Estimates, from a fitted model

Columns: ML-estimated coefficient of linear thermal expansion [10⁻⁶/K]; ML-estimated thermal conductivity [W/(m K)]
Li2O6OsW is 12 3.4
rhombohedral Be2 Ge1 Te4 (R-3, rhombohedral) is 12 3.5
Sc2SnO5 is 7.2 7.9
Pnnm Al2GeO5 is 7.1 6.1
Al1 As3 H2 O10 is 9 3.3
Ba2 N2 Ni1 is 18 2.2
O8 Sn1 Ti3 is 6.9 7.2
Ba1 Cl3 Rb1 is 32 1.0